Machine-learning estimates, not calculations

ML-HSE06 run on HfO2 in Pca21, complex of molybdenum on the hafnium site and phosphorus at an oxygen site finished: binding energy of the complex formed via Mo_Hf(+2) + P_O(+5) → Mo_Hf–P_O(+7) = -1.08 eV
ML-HSE06 run on 2H-AlN, Sn_Al-C_i complex finished: binding energy (positive if they attract) (Sn_Al(+1) + C_i(+1) → Sn_Al–C_i(+2)) = -0.47 eV
estimated HSE06 run on rutile TiO2, 1NN complex of Re substituting for Ti with B at a site normally held by Ti (remark: shallow levels aren't counted) finished: location of ε(0/-1) above the valence band edge = 2.98 eV
ML-HSE06 run on β-Si3N4, B_Si substitution next to substitutional C on the Si sublattice finished: energy released by the reaction B_Si(0) + C_Si(0) → B_Si–C_Si(0) = 0.92 eV
ML-estimated HSE06 run on ZnSe in F-43m, Ge hopping via vacancies, zinc-blende, on Zn's site, paired with a vacancy of Zn, charge -2 finished: diffusion barrier = 1.65 eV
ML-predicted HSE06 run on BAs in F-43m, migration of interstitial Cu, zinc-blende, charge +2 finished: hopping barrier for long-range diffusion = 1.36 eV
ML-predicted HSE06 run on germanium, nearest-neighbour pair of the Se_Ge substitutional defect and one Si atom in place of a host Ge atom (remark: shallow levels aren't counted) finished: +2/+1 charge-state transition energy above the VBM = 0.7 eV
ML-estimated r2SCAN run on CaF2 in Fm-3m, interstitial Ni diffusion, fluorite-type, charge +1 finished: migration energy = 1.65 eV
ML-HSE06 run on beta-Ga2O3 in C2/m, C occupying one Ga site immediately neighbouring Ba at a site normally held by Ga finished: binding energy (positive if they attract) (between neutral defects) = 4.33 eV
ML-predicted HSE06 run on silicon, vacancy-assisted Nb on Si sites (with V_Si) [-2] finished: migration energy = 2.05 eV
ML-HSE06 run on Hf0.5Zr0.5O2 in hafnia's polar orthorhombic form, with Hf and Zr in alternate (001) planes, V_Hf defect and the Ca_Zr substitutional defect on neighbouring sites (remark: shallow levels aren't counted) finished: depth of the -2/-3 level below the CBM = 3.53 eV
ML-estimated HSE06 run on α-quartz SiO2, Zr in place of one Si atom next to interstitial N finished: binding energy (positive if they attract) (Zr_Si(0) + N_i(0) → Zr_Si–N_i(0)) = 0.42 eV
ML-predicted r2SCAN run on SiC in F-43m, vacancy-mediated S_Si (V_Si partner) [-2], 3C finished: hopping barrier for long-range diffusion = 4.44 eV
surrogate HSE06 run on bixbyite Y2O3, Mo_Y-Sc_Y complex finished: binding energy (attraction positive) for Mo_Y(-2) + Sc_Y(0) → Mo_Y–Sc_Y(-2) = 0.22 eV
ML-predicted HSE06 run on zinc-blende GaAs in F-43m, C on As's site next to W on Ga's site finished: pair binding energy at total charge +1 = 0.67 eV
ML-estimated HSE06 run on bixbyite In2O3 in Ia-3, K on In's site next to interstitial Cl (remark: shallow levels aren't counted) finished: position of the +2/+1 level above the VBM = 0.13 eV
ML-estimated HSE06 run on zinc-blende GaP, one S atom in place of a host P atom as a nearest neighbour of the Al_Ga substitutional defect finished: binding energy of the +1 complex = 0.07 eV
surrogate HSE06 run on hexagonal La2O3 in P-3m1, 1NN complex of one S atom in place of a host O atom with the Ge-on-La substitution finished: binding energy in the neutral charge state = 1.19 eV
ML-predicted r2SCAN run on zinc-blende AlAs, Au(i) in charge state +1 finished: migration barrier = 0.44 eV
ML-estimated HSE06 run on cubic Sc2O3 in Ia-3, one Si atom in place of a host Sc atom adjacent to one W atom in place of a host Sc atom (remark: shallow levels aren't counted) finished: ε(+2/+1) − E_V = 4.56 eV
ML-HSE06 run on zinc-blende SiGe in F-43m, interstitial Cu beside a P_Si substitution, an ordered alloy (remark: shallow levels aren't counted) finished: energy of the +2/0 transition above the valence band top = 0.56 eV
ML-estimated HSE06 run on 2H-MoS2 in P63/mmc, La on the Mo sublattice with the Mn_Mo substitutional defect as its nearest neighbour (remark: shallow levels aren't counted) finished: -1/-2 level, VBM-referenced = 1.35 eV
ML-predicted r2SCAN run on YOF, Ta on Y moving with a neighbouring V_Y carrying total charge -1, rhombohedral finished: energy barrier for diffusion (excluding formation) = 3.47 eV
ML-estimated HSE06 run on rutile GeO2, Cu on Ge's site next to In on Ge's site finished: fixed-charge binding energy (q = -4) = -1.06 eV